Surrogate-model predictions

- diamond (carbon), Se–O defect pair (Se_C–O_C): ML-predicted HSE06 binding energy (neutral pair from neutral constituents, isolated defects minus complex) 5.32 eV
- AlAs (F-43m), Ga migration by the vacancy mechanism, zinc-blende, on Al's site, paired with a vacancy of Al, charge -3: ML-predicted HSE06 migration barrier 1.96 eV
- sapphire (alumina), Fe–Cu defect pair (Feᵢ–Cu_Al): surrogate HSE06 binding energy ((Cu_Al-Feᵢ) (q = +3) from Cu_Al (q = 0) + Feᵢ (q = +3), isolated defects minus complex) 0.99 eV
- germanium, Be–Zn defect pair (Beᵢ–Zn_Ge): ML-estimated HSE06 binding energy (neutral pair from neutral constituents, isolated defects minus complex) 2.35 eV
- fluorite ceria, Co–Li defect pair (Coᵢ–Li_Ce): ML-HSE06 binding energy (neutral pair from neutral constituents, isolated defects minus complex) 5.8 eV
- argutite (germanium dioxide), Te–N defect pair (Te_O–N_O): ML-HSE06 binding energy ((N_O-Te_O) (q = +1) from N_O (q = 0) + Te_O (q = +1), isolated defects minus complex) 1.31 eV
- 4H-silicon carbide (P6₃mc), K–Se defect pair (Kᵢ–Se_Si): estimated HSE06 binding energy (neutral pair from neutral constituents, isolated defects minus complex) 0.7 eV
- β-silicon nitride (P6₃/m), Ca–Al defect pair (Ca_Si–Al_Si): ML-predicted HSE06 (remark: shallow levels aren't counted) charge-state transition level (0/+) under the CBM 5.46 eV
- silicon, C–Ru defect pair (Cᵢ–Ru_Si): estimated HSE06 (remark: shallow levels aren't counted) charge-state transition level (-/0) under the CBM 0.04 eV
- disilicon dinitride oxide (Cmc2₁), vacancy–Zn defect pair (Vac_N–Zn_Si): estimated HSE06 binding energy ((Zn_Si-Vac_N) (q = -3) from Zn_Si (q = -2) + Vac_N (q = -1), isolated defects minus complex) -0.75 eV
- aluminum nitride, C–Si defect pair (Cᵢ–Si_Al): ML-estimated HSE06 binding energy (neutral pair from neutral constituents, isolated defects minus complex) 3.17 eV
- rutile tin dioxide, S–Ga defect pair (S_O–Ga_O): ML-predicted HSE06 (remark: shallow levels aren't counted) charge-state transition level (+/3+) referenced to the VBM 1.76 eV
- rutile titanium dioxide (P4₂/mnm), Hf–Al defect pair (Hf_Ti–Al_Ti): ML-HSE06 (remark: shallow levels aren't counted) charge-state transition level (-/0) under the CBM 3.02 eV
- wurtzite ZnO (P63mc), Se on O's site next to interstitial Be: estimated HSE06 binding energy ((Se_O-Beᵢ) (q = +2) from Se_O (q = 0) + Beᵢ (q = +2), isolated defects minus complex) 0.08 eV
- zircon-type ZrSiO₄, Zn–Mg defect pair (Zn_Si–Mg_Si): surrogate HSE06 binding energy ((Mg_Si-Zn_Si) (q = -4) from Mg_Si (q = -2) + Zn_Si (q = -2), isolated defects minus complex) -1.35 eV
- C-type scandium oxide, Zn–Al defect pair (Zn_Sc–Al_Sc): ML-estimated HSE06 (remark: shallow levels aren't counted) charge-state transition level (-/0) referenced to the VBM 1.17 eV
- 2H-MoS2 (P63/mmc), Sr on Mo's site next to interstitial Cl: surrogate HSE06 (remark: shallow levels aren't counted) charge-state transition level (-/0) referenced to the VBM 0.38 eV
- orthorhombic yttrium fluoride, Sᵢ diffusion, q=-2: ML-HSE06 migration barrier 1.16 eV
- boron nitride (F4̄3m), Hf–Al defect pair (Hf_B–Al_B): ML-HSE06 binding energy (neutral pair from neutral constituents, isolated defects minus complex) 0.23 eV
- indium phosphide, Na–S defect pair (Naᵢ–S_P): ML-HSE06 (remark: shallow levels aren't counted) charge-state transition level (0/2+) referenced to the VBM 1.32 eV
- hexagonal La2O3 (P-3m1), interstitial Ni next to interstitial O: surrogate HSE06 binding energy (neutral pair from neutral constituents, isolated defects minus complex) 1.73 eV
- gallium arsenide, Se–O defect pair (Se_As–O_As): ML-estimated HSE06 binding energy (neutral pair from neutral constituents, isolated defects minus complex) 1.16 eV
- alpha-quartz SiO2 (P3221), Lu on Si's site next to Sc on Si's site: estimated HSE06 (remark: shallow levels aren't counted) charge-state transition level (-/0) referenced to the VBM 1.94 eV
- zinc-blende SiGe (F4̄3m), Na–Y defect pair (Naᵢ–Y_Ge), an ordered alloy: ML-predicted HSE06 binding energy ((Y_Ge-Naᵢ) (q = 0) from Y_Ge (q = -1) + Naᵢ (q = +1), isolated defects minus complex) 0.6 eV
- HfZrO4 (Pc), Sc on Zr's site next to interstitial F, an ordered alloy: ML-estimated HSE06 binding energy (n-type limit, EF = Ec, isolated defects minus complex) 0.03 eV
- fluorite-type calcium fluoride, diffusion of Ca-site Ta via Ca vacancies, q=+1: ML-predicted HSE06 migration barrier 2.91 eV
- beta-gallium oxide (C2/m), Te–Fe defect pair (Te_O–Fe_Ga): ML-estimated HSE06 binding energy ((Fe_Ga-Te_O) (q = +6) from Fe_Ga (q = +1) + Te_O (q = +4) + h⁺, isolated defects minus complex) 0.45 eV
- IGZO (P2/m), Sn–Lu defect pair (Sn_Ga–Lu_Ga), an ordered alloy: estimated HSE06 binding energy (p-type limit, EF = Ev, isolated defects minus complex) -0.06 eV
- antiferrodistortive strontium titanate, Be–Ta defect pair (Beᵢ–Ta_Sr): ML-HSE06 (remark: shallow levels aren't counted) charge-state transition level (3+/4+) referenced to the VBM 2.92 eV
- wurtzite GaN (P63mc), Zr on Ga's site next to interstitial H: estimated HSE06 binding energy ((Zr_Ga-Hᵢ) (q = 0) from Zr_Ga (q = +1) + Hᵢ (q = -1), isolated defects minus complex) 1.21 eV
- 2H-tungsten disulfide, Mn–C defect pair (Mn_W–C_S): surrogate HSE06 binding energy (neutral pair from neutral constituents, isolated defects minus complex) 0.6 eV
- monoclinic hafnium oxide (P2₁/c), hafnium divacancy (Vac_Hf–Vac_Hf): ML-HSE06 (remark: shallow levels aren't counted) charge-state transition level (4-/3-) under the CBM 3.43 eV